Rough figures, taken from calculations and perturbed at random

Within approximate HSE06, the first-neighbour pair formed by F at a site normally held by O and N substituting for O in HfO2 (Pca21) is found to have a location of ε(+1/0) above the valence band edge of 2.83 eV.
An extra H atom between lattice sites adjacent to an empty Si lattice site in 3C-SiC (F-43m) was studied in approximate HSE06 (remark: v_Si–H_i can rearrange into a lower defect), where its position of the 0/-1 level above the VBM equals 1.37 eV.
Within approximate HSE06, the Mg_Ga-V_Ga pair in wurtzite GaN (remark: Mg_Ga–v_Ga can rearrange into a lower defect) is found to have a stabilization energy of the pair in Mg_Ga(-1) + v_Ga(0) → Mg_Ga–v_Ga(-1) of -0.38 eV.
Within approximate HSE06, interstitial O beside an As_Si substitution in quartz (SiO2) (P3221) is found to have a binding energy, neutral complex from neutral partners of 2.01 eV.
Within approximate HSE06, the nearest-neighbour configuration of the Li_Al substitutional defect and Li substituting for Al in wurtzite AlN (P63mc) (remark: Li_Al–Li_Al can rearrange into a lower defect) is found to have a binding energy of the complex formed via Li_Al(-1) + Li_Al(0) → Li_Al–Li_Al(-1) of 0.05 eV.
Within approximate HSE06, a complex of La substituting for Hf and the Al-on-Hf substitution at nearest-neighbour separation in HfZrO4 (Pc) (an ordered alloy) (remark: the host may rearrange around Al_Hf–La_Hf(+2); the host may rearrange around Al_Hf(+1); the host may rearrange around La_Hf(+1)) is found to have a charge-conserving binding energy for Al_Hf(+1) + La_Hf(+1) → Al_Hf–La_Hf(+2) of 1.14 eV.
Within approximate HSE06, a complex of C at a site normally held by O and a vacancy left by a missing O atom at nearest-neighbour separation in monoclinic Ga2O3 (remark: C_O–v_O(+6) may not be converged; the host may rearrange around C_O–v_O(+4); the host may rearrange around C_O–v_O(+6)) is found to have a +6/+4 level, VBM-referenced of 2.22 eV.
Within approximate HSE06, Cu at an interstitial site adjacent to La occupying one Al site in α-Al2O3 is found to have a complex binding energy with E_F at mid-gap of 0.85 eV.